At the ML-hybrid DFT (HSE06) level, amorphous Ga16Si34Se50 (remark: a learned potential made the glass) shows a predicted Eg (without band tails) of 2.33 eV.
According to ML-hybrid DFT (HSE06), amorphous (SiO2)0.71(Al2O3)0.213(Ta2O5)0.077 (remark: a learned potential made the glass) has a predicted bandgap with tail states of 5.18 eV.
At the ML-hybrid DFT (HSE06) level, amorphous Al49Cr43Y8 oxynitride with 6% N (remark: a learned potential made the glass) shows a predicted bandgap with tail states of 3.77 eV.
According to ML-hybrid DFT (HSE06), amorphous Si48Sr43La9 oxynitride with 12% N (remark: a learned potential made the glass) has a predicted bandgap with tail states of 4.43 eV.
At the ML-DFT (r2SCAN) level, amorphous (SiO2)0.684(Ta2O5)0.224(Al2O3)0.092 (remark: a learned potential made the glass) shows a predicted bandgap with tail states of 3.81 eV.
At the ML-DFT (r2SCAN) level, amorphous Sr47Si35Al18 oxide (remark: a learned potential made the glass) shows a predicted bandgap with tail states of 4.14 eV.
According to ML-hybrid DFT (HSE06), amorphous As10Ga5S85 (remark: a learned potential made the glass) has a predicted Eg (without band tails) of 2.73 eV.
According to ML-DFT (r2SCAN), amorphous As66Mg34 oxide (remark: a learned potential made the glass) has a predicted bandgap with tail states of 3.33 eV.
According to ML-r2SCAN+D3, amorphous Sb29Ga8Te63 (remark: a learned potential made the glass) has a predicted Eg (without band tails) of 1.00 eV.
According to ML-hybrid DFT (HSE06), amorphous Si70Al23La7 oxide (remark: a learned potential made the glass) has a predicted bandgap with tail states of 5.75 eV.
At the ML-hybrid DFT (HSE06) level, amorphous Al79Mg16Si5 oxide (remark: a learned potential made the glass) shows a predicted bandgap with tail states of 5.08 eV.
At the ML-DFT (r2SCAN) level, amorphous Si78Al15Y7 oxide (remark: a learned potential made the glass) shows a predicted bandgap with tail states of 4.86 eV.